Neural-network predictions for materials that may not exist (not calculations)

[ML-LDA] Ba₈In₂Si in C2/m, no. 12: G-modulus = 9.6 GPa
[ML-r²SCAN+rVV10] Zn₄SnO₅ in Iba2, no. 45: G-modulus = 27.6 GPa
[ML-r²SCAN] PrTa₃O₆ in P6₃22, no. 182: G-modulus = 101 GPa
[ML-r²SCAN] KHf₂O₃ in P6₃/mmc, no. 194: G-modulus = 77 GPa